{"formula": "film of Au(100) [Fm-3m] on LaOF(001) [P4/nmm]", "xc": "ML-r2SCAN+rVV10 with HSE06 band edges", "remark": "this method failed a lab check", "φBn [eV]": 4.2}
{"formula": "Ce3Pt4", "sg": "R-3", "xc": "ML-r2SCAN", "predicted band gap [eV]": 0.0}